# Predictions of a model fitted to DFT

YSi₂(001) (I4₁/amd)/SiO₂(110) (I-42d) junction by ML-r²SCAN+rVV10 (remark: this method failed a lab check) -> work of interfacial separation 1.40 J m-2
BaPd(010) (Cmcm)/Cu₃Ge(100) (Pmmn) junction by ML-r²SCAN+rVV10 (remark: this method failed a lab check) -> work of interfacial separation 1.45 J m-2
WB₂(0001) (P6₃/mmc)/ZnGeN₂(010) (Pna2₁) junction by ML-r²SCAN+rVV10 (remark: this method failed a lab check) -> work of interfacial separation 3.59 J m-2
Li(110) (Im-3m)/Rb₂S(111) (Fm-3m) junction by ML-r²SCAN+rVV10 (remark: this method failed a lab check) -> work of interfacial separation 0.21 J m-2
BaAg₅(0001) (P6/mmm)/SmRh(111) (Pm-3m) junction by ML-r²SCAN+rVV10 (remark: this method failed a lab check) -> work of interfacial separation 2.41 J m-2
MgS(100) (Fm-3m)/GaN(110) (F-43m) junction by ML-r²SCAN+rVV10 (remark: this method failed a lab check) -> work of interfacial separation 1.08 J m-2
YRh₂(110) (Fd-3m)/MoS₂(0001) (P6₃/mmc) junction by ML-r²SCAN+rVV10 (remark: this method failed a lab check) -> work of interfacial separation 1.49 J m-2
Zr₃GeO₈(001) (I-42m)/ScAs(100) (Fm-3m) junction by ML-r²SCAN+rVV10 (remark: this method failed a lab check) -> work of interfacial separation 1.35 J m-2
SrSe(100) (Fm-3m)/YFeO₃(110) (Pnma) junction by ML-r²SCAN+rVV10 (remark: this method failed a lab check) -> work of interfacial separation 0.83 J m-2
Ir₄Si₅(001) (P2₁/m)/Cu₂SnTe₃(010) (Imm2) junction by ML-r²SCAN+rVV10 (remark: this method failed a lab check) -> work of interfacial separation 1.35 J m-2
NbSe₂(0001) (P6₃/mmc)/ZnO(0001)A (P6₃mc) junction by ML-r²SCAN+rVV10 (remark: this method failed a lab check) -> work of interfacial separation 0.86 J m-2
Zr₃O(0001) (R-3c)/MoO₂(100) (P4₂/mnm) junction by ML-r²SCAN+rVV10 (remark: this method failed a lab check) -> work of interfacial separation 4.38 J m-2
Fm-3m RbF(100) on P-3m1 CaMg2N2(0001) by ML-r²SCAN+rVV10 (remark: this method failed a lab check) -> work of interfacial separation 0.45 J m-2
ZrGe₂(010) (Cmcm)/PdSe₂(001) (Pbca) junction by ML-r²SCAN+rVV10 (remark: this method failed a lab check) -> work of interfacial separation 1.69 J m-2
SnO(001) (P4/nmm)/CuGaS₂(110) (I-42d) junction by ML-r²SCAN+rVV10 (remark: this method failed a lab check) -> work of interfacial separation 0.45 J m-2
Mg₄Nb₂O₉(0001) (P-3c1)/ZnCl₂(010) (Pna2₁) junction by ML-r²SCAN+rVV10 (remark: this method failed a lab check) -> work of interfacial separation 0.82 J m-2
Hf₂S(10-12) (P6₃/mmc)/TiO₂(100) (P4₂/mnm) junction, coincidence cell 3 by ML-r²SCAN+rVV10 (remark: this method failed a lab check) -> work of interfacial separation 2.98 J m-2
Cu₁₅Si₄(110) (I-43d)/Tm₂O₂S(0001) (P-3m1) junction by ML-r²SCAN+rVV10 (remark: this method failed a lab check) -> work of interfacial separation 1.14 J m-2
BiGaO₃(001) (Pcca)/SrSiO₃(11-1) (C2/c) junction by ML-r²SCAN+rVV10 (remark: this method failed a lab check) -> work of interfacial separation 0.94 J m-2
BiOCl(001) (P4/nmm)/Ru₄Si₃(001) (Pnma) junction by ML-r²SCAN+rVV10 (remark: this method failed a lab check) -> work of interfacial separation 0.57 J m-2
Mg(0001) (P6₃/mmc)/CrO₂(100) (P4₂/mnm) junction by ML-r²SCAN+rVV10 (remark: this method failed a lab check) -> work of interfacial separation 4.03 J m-2
HfTe₃(001) (P2₁/m)/MgNb₂S₆(100) (Pbcn) junction by ML-r²SCAN+rVV10 (remark: this method failed a lab check) -> work of interfacial separation 0.27 J m-2
Pt₂Ge₃(001) (Pnma)/NdAlO₃(10-11) (R-3c) junction by ML-r²SCAN+rVV10 (remark: this method failed a lab check) -> work of interfacial separation 1.12 J m-2
R-3 MgTiO3(0001) on P63mc BeO(0001)B, fit 3 by ML-r²SCAN+rVV10 (remark: this method failed a lab check) -> work of interfacial separation 1.99 J m-2